Machine-learning estimates, not calculations

Q: What does ML-r²SCAN+rVV10 give for Pm-3n Nb3Ge(100) on I41/a CaWO4(001) (remark: this method failed a lab check: work of separation)?
A: The work of separation (WoS) is 1.8 J/m².

Task: estimate the ML-r²SCAN+rVV10 result for Pa-3 PdAs2(100) on Cmcm LaRh(001).
Answer: work of separation (WoS) 2.4 J/m²

Q: What does ML-r²SCAN+rVV10 give for Fm-3m NdTe (100) on P4/nmm LaOCl (001) (remark: this method failed a lab check: work of separation)?
A: The work of separation (WoS) is 0.4 J/m².

Task: estimate the ML-r²SCAN+rVV10 result for I41md NbAs(101) on Pnma NiGe(001).
Answer: work of separation (WoS) 2.4 J/m²

Q: What does ML-r²SCAN+rVV10 give for P21/m ZrSe3 (001) on F-43m GaP (100)?
A: The work of separation (WoS) is 0.3 J/m².

Q: What does ML-r²SCAN+rVV10 give for I4/mmm HfH2(101) on I41/amd MoB(001)?
A: The work of separation (WoS) is 3.5 J/m².

Q: What does ML-r²SCAN+rVV10 give for P42/mnm IrO2 (100) on Fm-3m SrS (100) (remark: this method failed a lab check: work of separation)?
A: The work of separation (WoS) is 1 J/m².

Task: estimate the ML-r²SCAN+rVV10 result for I4/mmm WSi2(001) on C2/m TiO(20-1).
Answer: work of separation (WoS) 2.8 J/m²